Surrogate-model predictions for real and hypothetical materials (not calculations):

With ML-r2SCAN+rVV10 with HSE06 band edges, we obtain for TiAl3(101)/Cu2ZnGeSe4(001) (remark: this method failed a lab check) a Schottky barrier height for electrons of 0.28 eV.
With an ML model of a dielectric-dependent hybrid+SOC, we obtain for YScO3/BiGa0.5Lu0.5O3 on BaSnO3(001) (remark: this method failed a lab check) a valence band lineup (YScO3 measured from BiGa0.5Lu0.5O3) of -0.68 eV.
Calculations on Sc2Ti3Be2B8N2 [P3m1] with ML-r²SCAN yield a shear modulus of elasticity of 231 GPa.
With ML-r²SCAN, we obtain for Ca4GeN4 [I-4, No. 82] an effective mass of holes of 3.23 m_0.